Surrogate-model predictions

| Crystal | Method | Remark | Interface separation energy [J/m2] |
|---|---|---|---|
| MnAl (001) on cubic CdS (100) | surrogate r2SCAN+rVV10 | this method failed a lab check: work of separation | 1.9 |
| PtGe2 (010) on MgS (100) | surrogate r2SCAN+rVV10 | this method failed a lab check: work of separation | 0.49 |
| P63/mmc Co(0001) on I4/mmm WSi2(101) | surrogate r2SCAN+rVV10 | - | 4.3 |
| Sr3SnO (100) on ZrH2 (112) | surrogate r2SCAN+rVV10 | - | 1.91 |
| I4/m Zr5Te4(100) on P21/m PbTi3O7(100) | surrogate r2SCAN+rVV10 | this method failed a lab check: work of separation | 1.01 |
| P6/mmm NbAu2(11-20) on I4/mcm Fe2B(211) | surrogate r2SCAN+rVV10 | - | 3.9 |
| K2PtS2 (001) on AgTcO4 (001) | surrogate r2SCAN+rVV10 | - | 0.45 |
| I41/a SrMoO4(112) on C2/c LuNbO4(010) | surrogate r2SCAN+rVV10 | - | 1.02 |